Note: every value here is a machine-learned estimate of the named method's result; none was calculated or measured. Some random noise has been added.

The surrogate HSE06 number for the binding energy (cost of moving the two defects far apart, all species neutral) of an extra Au atom between lattice sites directly beside one H atom in place of a host Ge atom in germanium is 2.6 eV.
At the surrogate r2SCAN level, the minimum segregation energy (interface minus semiconductor interior, at the most favourable site) for Ca5Si3 on Ge(001) with substitutional B at the interface (remark: an idealized interface) is -0.55 eV.
Using surrogate r2SCAN, we find that the solute segregation energy (energy with the dopant at its preferred interface site less that with it in the semiconductor) for the Cl interstitial in the interfacial region of amorphous Ti0.8Si0.2O2/SiGe(001) (remark: an idealized interface; a learned potential made the glass) is -2.1 eV.
We consider one B atom in place of a host Ge atom in the interfacial region of PdGe/Ge(001) (remark: an idealized interface), for which the surrogate r2SCAN segregation energy (negative when the best interface site is more stable than a site inside the semiconductor) is -0.6 eV.
In this work, the interfacial segregation energy (energy at the preferred interface site, taking the semiconductor interior as zero) for a single P atom replacing Si sitting between the IrGe film and the SiGe(110) surface (remark: an idealized interface) at the surrogate r2SCAN level is about -1.40 eV.
For the Na_W substitutional defect as a nearest neighbour of an added B atom on top of the layer in monolayer WS2, the surrogate HSE06 complex binding energy (sum of the two neutral formation energies minus that of the neutral pair) is 3.42 eV.
The surrogate r2SCAN value of the dopant segregation energy (best interface site relative to the semiconductor interior, negative if the interface is preferred) for Se at a site normally held by Si at an interface site in the PtZn/SiGe(110) stack (remark: an idealized interface) is -1.55 eV.
For the defect-defect binding energy of the nearest-neighbour pair of Bi at a site normally held by O and Hf occupying one Cu site in cuprite Cu2O (remark: all defects neutral), surrogate HSE06 yields 1.5 eV.
Note on a single O vacancy directly beside substitutional Hf on the La site in hexagonal La2O3 (remark: all defects neutral): defect-defect binding energy with surrogate HSE06 is 0.2 eV.
Surrogate HSE06 predicts the interstitial trapping energy for the W interstitial attached to a vacancy whose nearest neighbours include one Ga in Ge (remark: all defects neutral) to be 2.93 eV.
Surrogate r2SCAN+rVV10 predicts the relaxed separation energy per unit area for an overlayer of W(110) on rock salt-type ZrC(001) with O at 1 monolayer coverage at the buried interface (remark: this method has passed no lab check, and failed one on pairs that react) to be 1.16 J/m2.
Estimated binding energy of the added interstitial for the dopant-decorated vacancy Be4V in silicon with one Zn atom in an interstitial position attached (remark: all defects neutral) (surrogate HSE06): 2.8 eV.
With exchange and correlation described by surrogate HSE06, the neutral complex binding energy for Zn at an interstitial site and Sc at an interstitial site in adjacent positions in the silicon lattice is about 1.2 eV.
[surrogate HSE06] The defect-defect binding energy for La2O3 (P-3m1) with the Fe_La substitutional defect sitting right next to interstitial Pd (remark: all defects neutral) is about 2.2 eV.
The entry for the Li_i defect where La5Si3 (relaxed from COD 1531377) meets Si(001) (remark: an idealized interface) records the surrogate r2SCAN segregation energy (best interface site versus semiconductor bulk, negative values favour pile-up) as about -0.34 eV.
